These calculated values have been blurred a little, so none is exact.

If you need the work of separation with slabs frozen at the interface geometry for a crystalline NbZn gate on a-ZrO₂ (remark: a learned potential made the glass), approximate r2SCAN gives about 3.3 J m⁻².
The short answer is that the approximate r2SCAN+rVV10 unrelaxed interfacial cleavage energy for the Pb(111)/1L GaSe contact is 0.63 J m⁻².
For monolayer ZrNCl on Pd(111), the unrelaxed interfacial cleavage energy expected from approximate r2SCAN+rVV10 is 0.52 J m⁻².
If approximate r2SCAN+rVV10 is used for monolayer GeS on Ta2Se, the resulting unrelaxed interfacial cleavage energy is 0.81 J m⁻².
In this work, the unrelaxed interfacial cleavage energy for the PdTe₂/1L InSe contact at the approximate r2SCAN+rVV10 level is about 0.35 J m⁻².
[approximate r2SCAN] The work of separation with slabs frozen at the interface geometry for a crystalline Mo₃Ru gate on a-Al₂O₃, interfacial oxygen 7 nm⁻² (remark: a learned potential made the glass) is about 1.5 J m⁻².
Note that the approximate r2SCAN work of separation with slabs frozen at the interface geometry for a crystalline W₃TiN₄ gate on a-Al₂O₃ (remark: a learned potential made the glass) is 1.4 J m⁻².
System: the TiTe₂/1L PbI₂ contact; functional: approximate r2SCAN+rVV10; unrelaxed interfacial cleavage energy: about 0.1 J m⁻².
